Estimates, from a fitted model

# ML-estimated high-frequency dielectric constant
Gd4Fe2O9 4.41
LuI2.88Cl0.12 4.22
ScCaPO 6.8
Al0.256Fe0.384In0.13Ga0.23N 6.6
Na3SnCoS5 4.49
Sb2SeSn2Te4 (space group R-3m) 38.7
BaTl2SnS4 (space group P31) 6.2
AlLi6Sb3 8.4
Fe0.62Cu0.38Cr2S4 11.8
MnS8Rh4 13.9
Tm2Zr0.02Hf1.98O7 4.05
MnBi0.1Sb1.9Te4 30.2
Au2SrS4 7.3
Al0.64In0.1105Ga0.23Ag0.0195N 4.55
Mn4Ni3SrO12 6.8
CsGa2KSe4 4.41
Cu2Ba4TeCl4O6 3.65
NBr 3.75
RhMnF5 2.88
MoF4 2.72
CaGd3I9Cl2 4.32
HfSiTe4 10.7
CdP2H6S7 4.09
PbTbO3 5.3